Task: estimate the ML-r2SCAN meta-GGA result for As and Sb on each other's sites in In8SbAs7 (F-43m) (charge: 0).
Answer: formation energy of a close antisite pair -0.2 eV

Task: estimate the ML-r2SCAN meta-GGA result for the Ta–Be exchange defect in monoclinic TaBeGa (C2/m) (charge: 0).
Answer: formation energy of a close antisite pair 3.3 eV